Surrogate-model predictions (not simulated directly)

Q: What does ML-DFT (r2SCAN) give for one chlorine and one gallium atom with their lattice sites swapped in tetragonal BiGaCl<sub>4</sub> (bismuth gallium chloride) (No. 81) (charge: 0)?
A: The close anti-site pair energy is 1.45 eV.